# Values estimated by a neural network for known or invented materials (not simulated directly)

HfAl7 (#139) by ML-DFT (r2SCAN) => R at λ = 633 nm 73.1 %
MgPdPtCu (F-43m) by ML-DFT (r2SCAN) => R at λ = 633 nm 62.6 %
Y2Si4Ir3PtRh7 (#119) by ML-DFT (r2SCAN) => R at λ = 633 nm 58.0 %
Sr3MgGa2 (P4/mmm) by ML-DFT (r2SCAN) => R at λ = 633 nm 64.1 %
Bi2TiPd8 (#12) by ML-DFT (r2SCAN) => R at λ = 633 nm 62.1 %
SrCaPd2 (R-3m) by ML-DFT (r2SCAN) => R at λ = 633 nm 55.7 %
Ca5Mg21Bi2As7 (Pmm2) by ML-r²SCAN+rVV10 => R at λ = 633 nm 43.9 %
Y3Ni8Zn (#160) by ML-DFT (r2SCAN) => R at λ = 633 nm 61.4 %
YCu4Si2 (#65) by ML-DFT (r2SCAN) => R at λ = 633 nm 52.4 %
ordered Hf2Ga0.5Al0.5C (#187) by ML-DFT (r2SCAN) => R at λ = 633 nm 48.9 %
TbRhAs (#187) by ML-DFT (r2SCAN) => R at λ = 633 nm 48.9 %
MgIn10 (#227) by ML-DFT (r2SCAN) => R at λ = 633 nm 91.0 %